Every entry in this file is a machine-learned estimate of what the listed functional would return, not a calculated or measured result. Some random noise has been added.

Here the defect binding energy (pair and separate parts all uncharged, positive means bound) for Ta substituting for Hf and Na at an interstitial site on neighbouring sites in HfZrO4 (Pc) is given by estimated HSE06 as 0.7 eV.
The estimated r2SCAN number for the segregation energy (final minus initial energy as the dopant leaves the semiconductor interior for the best interface site) of LaSn3 on Si(001) with substitutional B at the interface (remark: an idealized interface) is -0.71 eV.
With exchange and correlation described by estimated r2SCAN+rVV10, the work of separation after relaxation for a film of Cr(110) on VSi-ended A15-type V3Si(001) with an amount of S equivalent to 0.42 ML at the interface (remark: this method has passed no lab check, and failed one on pairs that react) is 3.3 J/m2.
The short answer is that the estimated r2SCAN+rVV10 impurity-modified work of separation for Ru(0001) bonded to O-ended delafossite-type PdCoO2(0001) with 6.3e14 Al atoms per square centimetre in between (remark: this method has passed no lab check, and failed one on pairs that react) is about 3.6 J/m2.
Estimated HSE06 predicts the pair stabilization energy (energy saved by combining two neutral defects into a neutral complex) for the 1NN complex of one P atom in place of a host O atom with Ni on the Si sublattice in zircon, ZrSiO4 to be 3.5 eV.
This section concerns a layer of Mo(110) on a substrate of Si-ended CoSi(111) (FeSi structure) with 8.0e14 Zr atoms per square centimetre sandwiched between them (remark: this method has passed no lab check, and failed one on pairs that react), whose separation energy per unit area (after relaxation, impurity kept on the side that minimizes the energy) in estimated r2SCAN+rVV10 is 4.5 J/m2.
